Properties predicted by machine learning for known or invented materials

crystal, theory, remark, p-SBH [eV]
film of Rh₂P on AlGaN₂(101̄0), ML-r2SCAN with HSE06 band edges, this method failed a lab check, 2.35
film of TiPt₈ on 6H-SiC(0001), ML-r2SCAN with HSE06 band edges, this method failed a lab check, 1.34
TiC on Ge(111), ML-r2SCAN with HSE06 band edges, this method failed a lab check, 0.16
film of Mo₈P₅ on AlN(0001), ML-r2SCAN with HSE06 band edges, this method failed a lab check, 3.32